Rough figures, taken from calculations and perturbed at random.

If approximate HSE06 is used for N in place of Ge or Si at the interface of Ge on Si(001) (1.69×10¹⁴ per cm²) (remark: another sort of site lies lower), the resulting segregation energy (from the interior of Si) is about -0.1 eV.
For the complex formed by an oxygen-site vacancy and a nitrogen-for-oxygen substitution in quartz (silicon(IV) oxide) (P3_221, #154), the binding energy (positive if they attract) (Fermi level at the conduction band's bottom) expected from approximate HSE06 is 0.37 eV.
Approximate HSE06 predicts the binding energy (positive if they attract) (C_O(+1) + Y_Al(0) → C_O–Y_Al(+1)) for the complex formed by an yttrium-for-aluminum substitution and a carbon-for-oxygen substitution in corundum (aluminum(III) oxide) to be about 0.64 eV.
For reference, the approximate r²SCAN lowest energy found relative to the nearest pair (charge +2, 5.68 Å apart) for the complex formed by substitutional phosphorus and substitutional phosphorus in germanium (Ge) is about -0.55 eV.
Based on approximate HSE06, the transition level above valence band (+1/0) for the complex formed by a nitrogen-site vacancy and a magnesium-for-boron substitution in c-boron nitride is estimated at about 1.13 eV.
Turning to the complex formed by an aluminum-for-gallium substitution and an aluminum-for-gallium substitution in indium gallium zinc oxide (InGaZnO4) (P2/m, #10, compositionally ordered alloy), the approximate HSE06 binding energy (positive if they attract) (Al_Ga(0) + Al_Ga(0) → Al_Ga–Al_Ga(0)) amounts to about 0.1 eV.
Based on approximate r2SCAN+rVV10, the work of separation for tetragonal SrO2(001) deposited on orthorhombic AlGaN2(010) [wurtzite (10-10)] is estimated at 0.94 J/m².
Going by approximate HSE06, the binding energy (positive if they attract) (Fermi level at mid-gap) for the complex formed by a magnesium-for-gallium substitution and a cadmium-for-gallium substitution in gallium monophosphide (GaP) should be -0.57 eV.
Approximate r2SCAN+rVV10 puts the unrelaxed work of separation for α-In2Se3 monolayer (tetrahedral In down) contacted by NiTe2 at 0.1 J/m².
For the work of separation of tetragonal Nb5Si3(101) deposited on anosovite-type Ta3N5(001) (remark: this method failed a lab check: work of separation), approximate r2SCAN+rVV10 yields 3.3 J/m².
Approximate r²SCAN | a solid solution of bismuth in platinum at a temperature of 600 K | segregation energy at the deepest site | about -1.2 eV
